Surrogate-model predictions

According to estimated r2SCAN+rVV10, hexagonal VP (10-10)/cubic PbSe (100) (remark: this method failed a lab check: work of separation) has a work of interfacial separation of 0.76 J/m².
At the estimated r2SCAN+rVV10 level, cubic TiN (100)/tetragonal MnF2 (110) (remark: this method failed a lab check: work of separation) shows a work of interfacial separation of 1.1 J/m².